Estimated by a model fitted to DFT

crystal, theory, remark, work of separation [J/m2]
P42/mnm CrO2(100) on Pnma GeSe(100), estimated r²SCAN+rVV10, this method failed a lab check: work of separation, 0.67